ML-r2SCAN predicts that monoclinic Co-W-Fe compound CoWFe4 [No. 15] has a formation enthalpy with spin-orbit coupling of 0.13 eV per atom.
ML-r2SCAN predicts that Al5Te2 [C2/c] has a compressional wave velocity of 4.11 km/s.
ML-r²SCAN+rVV10, against HSE06's band edges gives the point defect Cu_{Ag} in monoclinic Tl5Ag3P4S12 [No. 15] an ionisation energy of the defect's deepest level with respect to the closer band edge of 0.57 eV.
ML-r2SCAN gives Ga5Si [Cm] a cohesive energy E_c of 3.02 eV per atom.
ML-r2SCAN predicts that trigonal CrMn2InN (chromium manganese indium nitride) [No. 156] has a lightness (L*) of 75.3.
ML-r²SCAN+rVV10 predicts that cubic cesium fluoride (CsF) [No. 225] has a max. phonon frequency of 247 cm⁻¹.
ML-r2SCAN predicts that rhombohedral Y-Hg-Ga compound Y3Hg2Ga7 [No. 166] has a Pugh ratio (K/G) of 2.11.
ML-r2SCAN gives tetragonal Fe2TiMg5La2Sr2 [No. 99] a shear-wave speed c_s of 2.29 km/s.
ML-r2SCAN gives orthorhombic Rh-Cu-Ga compound Rh5CuGa6 [No. 71] a lateral contraction ratio ν of 0.366.
ML-r²SCAN+U gives monoclinic Ba3Sn2MoS9 (barium tin molybdenum sulfide) [No. 12] a vibrational Helmholtz free energy at 100 K of 27.0 meV/atom.
ML-r2SCAN gives tetragonal Y2FeZnC (yttrium iron zinc carbide) [No. 123] a ħω_p (intraband, unscreened) of 2.75 eV.
ML-r2SCAN predicts that La2MgPt2Sb3 [Cm] has a lightness (L*) of 73.5.
ML-r2SCAN predicts that hexagonal MgSc7Ti4B24 (magnesium scandium titanium boride) [No. 191] has a bandgap calculated with spin–orbit coupling (SOC) of 0.01 eV.
ML-r²SCAN + SOC predicts that tetragonal AuCsBr2Cl [No. 139] has a linear spin-splitting coefficient of the conduction band of 0.0000 eV Å.
ML-r²SCAN+U predicts that rhombohedral Ag7CuF12 (silver copper fluoride) [No. 148] has a Pugh ratio (K/G) of 4.81.
ML-r2SCAN predicts that monoclinic C3H5N2NaO4S [No. 14] has a r2SCAN band gap before spin-orbit correction of 5.33 eV.